Crystal & Symmetry & Case & Method & Result \\
\hline
Mg2MnO4 & P4322 & at 300 K & ML-r2SCAN+U & isotopically pure κph 25.2 W/m-K \\
HfY2Tl2Se6 & No. 12 & absolute temperature 300 K & ML-r2SCAN+rVV10 & isotopically pure κph 1.01 W/m-K \\
VTiY2O6 & No. 14 & absolute temperature 300 K & ML-r2SCAN+U & isotopically pure κph 6.3 W/m-K \\
KNaLaTaO5 & P4/nmm & at 300 K & ML-r²SCAN & isotopically pure κph 2.63 W/m-K \\
SnOS & No. 147 & - & ML-r²SCAN & isotope-pure κph at T = 300 K, averaged over directions (BTE, r2SCAN) 8.5 W/m-K \\
CrBaO4 & No. 88 & absolute temperature 300 K & ML-r²SCAN & isotopically pure κph 1.69 W/m-K \\
Al4CdSb4S & No. 82 & temperature: 300 & ML-r²SCAN & isotope-pure κph at T = 300 K, averaged over directions (BTE, r2SCAN) 7.2 W/m-K \\
Sc2Ta2Te2Pd3Se9 & No. 1 & - & ML-r2SCAN+rVV10 & isotope-pure κph at T = 300 K, averaged over directions (BTE, r2SCAN) 2.86 W/m-K \\
MoCaGdNaO6 & No. 4 & absolute temperature 300 K & ML-r²SCAN & isotopically pure κph 2.29 W/m-K \\
ScMg12B3N12 & No. 156 & absolute temperature 300 K & ML-r²SCAN & isotopically pure κph 11.1 W/m-K \\
Mo2TaTlS6 & No. 189 & temperature: 300 & ML-r2SCAN+rVV10 & isotope-pure κph at T = 300 K, averaged over directions (BTE, r2SCAN) 8.6 W/m-K \\
MgSiN2 & No. 61 & absolute temperature 300 K & ML-r²SCAN & isotopically pure κph 22.8 W/m-K \\
SrH2P4O12 & No. 14 & absolute temperature 300 K & ML-r²SCAN & isotopically pure κph 1.51 W/m-K \\
DyAsO4 & No. 2 & - & ML-r²SCAN & isotope-pure κph at T = 300 K, averaged over directions (BTE, r2SCAN) 4.3 W/m-K \\
W2Ba3O9 & No. 167 & absolute temperature 300 K & ML-r²SCAN & isotopically pure κph 1.43 W/m-K \\
Nb8BaO14 & No. 8 & - & ML-r²SCAN & isotope-pure κph at T = 300 K, averaged over directions (BTE, r2SCAN) 6.1 W/m-K \\
CoNiP4O12 & No. 4 & absolute temperature 300 K & ML-r2SCAN+U & isotopically pure κph 1.95 W/m-K \\
CaBa2B2Se6 & No. 12 & absolute temperature 300 K & ML-r²SCAN & isotopically pure κph 0.90 W/m-K \\
Ho2O3 & C2/m & - & ML-r²SCAN & isotope-pure κph at T = 300 K, averaged over directions (BTE, r2SCAN) 4.2 W/m-K \\
Sr3CrP16Pt2N32 & No. 21 & absolute temperature 300 K & ML-r²SCAN & isotopically pure κph 6.6 W/m-K \\
MnFeP4O12 & No. 1 & absolute temperature 300 K & ML-r2SCAN+U & isotopically pure κph 1.53 W/m-K \\
MgSi10NiSn2As8 & I-4 & - & ML-r²SCAN & isotope-pure κph at T = 300 K, averaged over directions (BTE, r2SCAN) 9.1 W/m-K \\
W2IrLi5O10 & No. 71 & absolute temperature 300 K & ML-r²SCAN & isotopically pure κph 5.6 W/m-K \\
NiMgCa6Ge2O12 & No. 167 & absolute temperature 300 K & ML-r2SCAN+U & isotopically pure κph 3.23 W/m-K \\